Sn-site Si in kesterite Ag2ZnSnTe4 was studied in ML-HSE06 (remark: further charges may be stable), where its charge-state transition level (+/0) referenced to the VBM equals 0.01 eV.
Within ML-HSE06, Al-site La in Ba2CaAl2As4 (C2/m) (remark: further charges may be stable) is found to have a charge-state transition level (+/0) referenced to the VBM of 0.01 eV.
Ag-site Sr in AgZn2GaSe4 (I-42m) was studied in ML-r2SCAN with HSE06 band edges (remark: further charges may be stable), where its charge-state transition level (+/0) referenced to the VBM equals 1.83 eV.
Within ML-DD-RSH-CAM, a Pt antisite on the Be site in Be2PtSnO6 (P2_1/c) (remark: further charges may be stable) is found to have a charge-state transition level (+/0) referenced to the VBM of 2.74 eV.
Within ML-HSE06, a missing F atom in CsCdPdF5 (Imma) (remark: further charges may be stable) is found to have a charge-state transition level (+/0) referenced to the VBM of 1.42 eV.
A missing Se atom in PdIn2SiSe6 (P1) was studied in ML-r2SCAN with HSE06 band edges (remark: further charges may be stable), where its charge-state transition level (+/0) referenced to the VBM equals 0.56 eV.
Se-site Br in Na2CaMo6Se8 (P1) was studied in ML-DD-RSH-CAM (remark: further charges may be stable), where its charge-state transition level (+/0) referenced to the VBM equals 1.42 eV.
Within ML-HSE06, a missing O atom in GaSiO3 (I4_1/a) (remark: further charges may be stable) is found to have a charge-state transition level (+/0) referenced to the VBM of 1.74 eV.
Within ML-DD-RSH-CAM, a missing O atom in Li14Cd2O9 (P-3) (remark: further charges may be stable) is found to have a charge-state transition level (+/0) referenced to the VBM of 4.23 eV.
Within ML-HSE06, Cd-site In in Cd4OS3 (Pmn2_1) (remark: further charges may be stable) is found to have a charge-state transition level (+/0) referenced to the VBM of 1.78 eV.
Ga-site Si in Ba2Ga6O11 (Pnnm) was studied in ML-r2SCAN with HSE06 band edges (remark: further charges may be stable), where its charge-state transition level (+/0) referenced to the VBM equals 4.53 eV.
Cd-site Bi in CdSe (P6_3mc) was studied in ML-HSE06 (remark: further charges may be stable), where its charge-state transition level (+/0) referenced to the VBM equals 1.58 eV.
Within ML-HSE06, a missing H atom in BaTaH7 (P2_1) (remark: further charges may be stable) is found to have a charge-state transition level (+/0) referenced to the VBM of 1.84 eV.
S-site I in Li2TiS3 (Fddd) was studied in ML-r2SCAN+rVV10 with HSE06 band edges (remark: further charges may be stable), where its charge-state transition level (+/0) referenced to the VBM equals 1.56 eV.
Within ML-r2SCAN+rVV10 with HSE06 band edges, Rb-site Ba in RbKS (Pnma) (remark: further charges may be stable) is found to have a charge-state transition level (+/0) referenced to the VBM of 3.34 eV.
A S antisite on the Se site in Be3SeS2 (Immm) was studied in ML-r2SCAN with HSE06 band edges (remark: further charges may be stable), where its charge-state transition level (+/0) referenced to the VBM equals 0.01 eV.